Calculated results with some random noise added

crystal & space group & system & method & remark & result \\
\hline
anatase TiO2 & - & -1 state of interstitial F atoms & approximate r2SCAN & - & long-range migration barrier (in all three dimensions) 0.13 eV \\
GaP & F-43m & vacancy-mediated S diffusion, zinc-blende, on P's site, paired with a vacancy of P, charge +2 & approximate r2SCAN & The guest and the vacancy have formal charges of one sign, so they may repel, and be kept together only by the definition & hopping barrier for long-range diffusion (in all three dimensions) 2.21 eV \\